# Neural-network predictions for known or invented materials (not first-principles results)

At the ML-r2SCAN+rVV10 level, the orthorhombic Ge₂ON₂ (110)/δ-Ni₂Si (001) interface (remark: this method failed a lab check) shows a work of separation per unit area of 2.44 J m⁻².
At the ML-LDA level, a (101̄)-oriented intermetallic Y₄MnIn surface [C2/c] shows a work function Φ of 3.32 eV.
According to ML-r2SCAN+rVV10, a single zirconium impurity atom in P [Cmce] has a ΔH_sol (elemental solute reference) of -1.00 eV.
At the ML-r2SCAN+rVV10 with HSE06 band edges level, the orthorhombic BaCu₂Se₂ (100)/orthorhombic Sb₂S₃ (100) heterointerface shows a valence band discontinuity ΔEv (positive if higher in BaCu₂Se₂) of 0.96 eV.